Values estimated by a neural network for possibly hypothetical materials

MnCu2Al8 in Immm | ML-r2SCAN meta-GGA | predicted band gap: 0.0 eV
strontium telluride (100) grown on tantalum borate (100) | ML-r2SCAN+rVV10 (remark: this method failed a lab check) | work of separation: 0.6 J m⁻²
cuprorivaite (CaCuSi4O10), calcium vacancy (Va_{Ca}) diffusion, ion charge: 2, path: the easiest | ML-HSE06 on a learned potential's paths | migration barrier: 2.8 eV
nickel zirconium tungsten nitride (NiZrWN4) in P4_122, no. 91, vacant nitrogen site | ML-DD-RSH-CAM (remark: further charges may be stable) | E(+/0) - E_VBM: 2.0 eV
K2Si7SnGe3O23 in P1, no. 1 | ML-r2SCAN meta-GGA (remark: without LO-TO splitting) | highest phonon wavenumber at q = 0 (without LO–TO splitting): 1179 cm⁻¹
amorphous BaZrON (28.6 at.% Ba, 15.4 at.% Zr, 49.3 at.% O and 6.7 at.% N) | ML-r2SCAN+rVV10 (remark: a learned potential made the glass) | gravimetric density: 5.3 g/cm^3
BaCe2TiIn2Ir14 in P-6m2, no. 187 | ML-r2SCAN meta-GGA | bulk modulus: 206 GPa
monolayer tin monoxide/iridium(110) | ML-r2SCAN+rVV10 with HSE06 band edges (remark: this method failed a lab check) | n-type Schottky barrier height: 2.1 eV
P6/mmm YCo5(10-10) on Im-3m Fe(111) | ML-r2SCAN+rVV10 (remark: this method failed a lab check) | work of separation: 4.5 J m⁻²
ZnSe0.6875S0.3125/ZnSe0.125S0.875 heterojunction grown on Ge(001) | ML-HSE06 with spin–orbit coupling (remark: this method failed a lab check) | CBO (second layer − the first layer): 0.1 eV
La12SnGe4S28 in P1, no. 1, vacant tin site | ML-r2SCAN+rVV10 with HSE06 band edges (remark: further charges may be stable) | E(0/-) - E_VBM: 1.4 eV
monolayer GeS on Sn(101) | ML-r2SCAN+rVV10 with HSE06 band edges (remark: this method failed a lab check) | n-type Schottky barrier height: 1.0 eV
strontium titanate (110) deposited on strontium fluoride (110) | ML-r2SCAN+rVV10 with HSE06 band edges | VBO (film − the substrate): 3.2 eV
copper nitride (CuN2) in Pa-3, no. 205, (201) facet | ML-r2SCAN meta-GGA | energy of adsorption of OOH (r²SCAN meta-GGA): 3.8 eV
Ti-Al compound Ti7Al8 in P4_2/mnm, no. 136, (100) facet | ML-r2SCAN meta-GGA | E_surf: 1.9 J m⁻²
YGa2 contact to c-BN(001) | ML-r2SCAN meta-GGA | interface energy: 3.5 J m⁻²
Zn4In2As3I5 in Amm2, no. 38 | ML-r2SCAN+rVV10 | m_e*: 0.17 m₀
tungsten manganese boride (WMn2B4) in Immm, no. 71 | ML-r2SCAN meta-GGA | predicted band gap: 0.0 eV
PdC10B2H10Br6 in P-1, no. 2 | ML-r2SCAN+rVV10 | shear modulus: 7 GPa
Y-Ru-In compound Y4RuIn in F-43m, no. 216 | ML-HSE06 hybrid DFT | predicted band gap: 0.0 eV
GaSiBPd8 in C2/m, no. 12 | ML-r2SCAN meta-GGA | plasma frequency: 4.1 eV
strontium boride (SrB2) in Cmcm, no. 63, (023) facet | ML-r2SCAN+rVV10 | E_surf: 0.8 J m⁻²
calcium holmium copper oxide (Ca2HoCu3O7) in P-1, no. 2 | ML-r2SCAN meta-GGA | direction-averaged phonon thermal conductivity of the isotopically pure crystal at 300 K from the Boltzmann transport equation with r2SCAN: 4 W/(m·K)
amorphous Ta8Hf73Se19 | ML-r2SCAN+rVV10 (remark: a learned potential made the glass) | E-modulus: 98 GPa